Every entry in this file is a machine-learned estimate of what the listed functional would return, not a calculated or measured result. Some random noise has been added.

The short answer is that the surrogate r2SCAN meta-GGA relaxed separation energy per unit area for delafossite-structured PtCoO2(11-20) coated with Pt(001), with nitrogen at an areal density of 13.9 nm^-2 at the boundary (remark: not checked against measurements) is 0.0 J/m2.
Surrogate r2SCAN meta-GGA solute segregation energy (energy with the dopant at its preferred interface site less that with it in the semiconductor) for one sodium atom in an interstitial position at the plane of contact between amorphous Al2Si2O7 and Ge(001) (remark: an idealized interface; a learned potential made the glass): -4.3 eV.
If surrogate r2SCAN meta-GGA is used for the ZrCu5 (relaxed from COD 1524372)/Si(111) interface with an extra chlorine atom between lattice sites (remark: an idealized interface), the resulting energy of segregation (dopant at the optimal interface site minus dopant in the semiconductor) is -1.9 eV.
This section concerns the complex formed by a La-for-Ce substitution and the Au interstitial (La_Ce–Auᵢ) in ceria (CeO₂) (Fm3̄m), whose complex binding energy (isolated defects minus complex) for neutral defects in surrogate HSE06 hybrid DFT is 0.4 eV.
Going by surrogate HSE06 hybrid DFT, the binding energy (positive if they attract) (between neutral defects) for a defect pair of a hafnium interstitial defect and a platinum dopant on a boron site in cubic boron monoarsenide should be about 1.19 eV.
Result for O-terminated delafossite-structured PtCoO2(0001) covered first with an amount of titanium equivalent to 1 ML and then with Tl(0001) (remark: not checked against measurements), surrogate r2SCAN meta-GGA level, relaxed separation work (lower of the values for leaving the impurity on the film or on the substrate): about 1.0 J/m2.
In surrogate r2SCAN+rVV10, the interfacial work of separation (both surfaces relaxed, impurity retained by the one that binds it more strongly) associated with the Ru(0001)/molybdite-structured MoO3(100) stack with nitrogen impurities at 8.7e14 cm⁻² between the layers (remark: this method failed a lab check: a work of adhesion's change between two substrates) is about 0.5 J/m2.
